# A fitted model's guesses (not first-principles results)

The (0001) surface of tantalum(IV) telluride (P63/mmc) was studied in ML-r2SCAN+rVV10, where its electron work function equals 5.02 eV. Ti2NbSe6 (C2/m) was studied in ML-r2SCAN+rVV10, where its unscreened plasma frequency equals 2.77 eV. Mg13Sc7ZnPd2 intermetallic (Cm) was studied in ML-r2SCAN, where its unscreened plasma frequency equals 2.52 eV. the tin arsenide Sn3As4 (Pnma) (temperature: 300) was studied in ML-r2SCAN, where its isotope-pure κ_ph at T = 300 K, averaged over directions (BTE, r2SCAN) equals 6.3 W/m·K. Within ML-r2SCAN with HSE06 band edges, Sb on the Ge site (Sb_Ge) in Sr3GeO5 (P4/ncc) (in the growth that favours it most) (remark: further charges may be stable) is found to have a defect formation energy at mid-gap of 1.22 eV. The (0001) surface of MoS2 (P63/mmc) was studied in an ML model of the study of adsorption in HSE06 (starting from r2SCAN's structures), where its HSE06 adsorption energy of O equals 2.87 eV. Within ML-r2SCAN, amorphous Ni50Ti36Zr14 (remark: a learned potential made the glass; the modulus is about 15% above a fully relaxed glass's) is found to have a tensile modulus of 102 GPa. RhIr2Cu intermetallic (P4mm) was studied in ML-r2SCAN, where its predicted band gap E_g equals 0.00 eV. Within ML-r2SCAN+rVV10, P63mc AlN(11-20) on Im-3m Ir3Ge7(110) (remark: this method failed a lab check) is found to have an ideal work of separation (W_sep) of 1.77 J m⁻². Within ML-HSE06 + SOC, the In0.25Ga0.75As0.25Sb0.75/Zn0.875Cd0.125S0.125Te0.875 interface on a (110) GaSb substrate (remark: this method failed a lab check) is found to have a band offset CBM(Zn0.875Cd0.125S0.125Te0.875) − CBM(In0.25Ga0.75As0.25Sb0.75) of 0.64 eV. La on Ba's site in BaMg2Sb2 (P-3m1) was studied in ML-r2SCAN+rVV10 with HSE06 band edges (remark: further charges may be stable), where its ε(+/0) − E_v equals 1.35 eV. A neutral N vacancy in K2Ti5N7 (R-3m) (N-rich) was studied in ML-PBEsol, where its defect formation energy equals 2.05 eV. Within ML-r2SCAN+rVV10, SrSm3Ga16Co4 intermetallic (P4mm) (remark: 4f levels left out) is found to have a predicted band gap E_g of 0.00 eV. Within ML-r2SCAN+rVV10 with HSE06 band edges, monolayer SnO on TaS2 (remark: this method failed a lab check) is found to have an n-type Schottky barrier height of 3.28 eV. Within ML-r2SCAN, La8Sn7 (P213) is found to have a shear modulus of 26.6 GPa. Within ML-r2SCAN, a neutral Mg vacancy in CaMgZnF6 (P-31c) (Mg-rich) is found to have a defect formation energy of 13.04 eV. Na2CuNiPbF8 (P21) was studied in ML-HSE06, where its predicted band gap E_g equals 4.06 eV. Within ML-r2SCAN+U, the barium manganese oxide Ba2Mn7O18 (P-1) is found to have an effective mass of electrons of 10.4 mₑ. The (001) surface of ScTiTa3WC4 (C2/m) was studied in ML-r2SCAN, where its surface energy γ equals 2.70 J m⁻². the manganese chromium oxide Mn5CrO6 (P42/mmc) was studied in ML-r2SCAN+U (remark: without LO-TO splitting), where its highest phonon wavenumber at q = 0 (without LO–TO splitting) equals 615 1/cm. amorphous gallium-silicon-selenium (12 at.% Ga, 26 at.% Si and 62 at.% Se) was studied in ML-r2SCAN+D3 (remark: a learned potential made the glass), where its predicted E_g excluding tail states equals 2.16 eV. The (001) surface of niobium molybdenum nitride NbMoN (P4/nmm) was studied in an ML model of the study of adsorption in HSE06+D4 (starting from r2SCAN's structures), where its adsorption energy E_ads of CO calculated using HSE06 with the D4 dispersion correction equals -0.99 eV. Within ML-HSE06 + SOC, the MgS0.625Se0.25Te0.125/HgMgSe (Hg fraction 0.375) interface on a (001) GaSb substrate (remark: this method failed a lab check) is found to have a band offset VBM(MgS0.625Se0.25Te0.125) − VBM(Hg0.375Mg0.625Se) of -0.21 eV. Within ML-r2SCAN+rVV10, amorphous Ge49Si19Sb11Te21 (remark: a learned potential made the glass) is found to have a mass density of 5.03 g/cm^3. The (0001) surface of InAs (P-3m1) was studied in an ML model of the study of adsorption in HSE06+D4 (starting from r2SCAN's structures), where its adsorption energy ΔE_H calculated with HSE06+D4 equals 0.74 eV. Within ML-r2SCAN, Na3SbSe4 (P21/c) is found to have a clamped-ion permittivity ε_∞ computed with the r2SCAN functional of 5.16. BL SbCl3 was studied in ML-r2SCAN+rVV10 (remark: this method failed a lab check), where its work of adhesion (W_ad) equals 0.200 J m⁻². TiAl(101) on CoSi2(111) (fluorite structure) was studied in ML-r2SCAN+rVV10 (remark: this method failed a lab check), where its separation work equals 3.55 J m⁻². Within ML-HSE06, Ba3Au2In3 (Cmcm) is found to have a predicted band gap E_g of 0.00 eV. amorphous Zr0.9Hf0.1O2 on GaN was studied in ML-r2SCAN with hybrid band edges (remark: a learned potential made the glass; this method failed a lab check), where its electron barrier height equals 1.33 eV. Within ML-r2SCAN, Sc3ZnAl3Si2 (P-62m) is found to have a predicted band gap E_g of 0.00 eV. Within ML-r2SCAN with HSE06 band edges, WRh3 on 6H-SiC(000-1) (remark: this method failed a lab check) is found to have an n-type Schottky barrier height of 1.02 eV.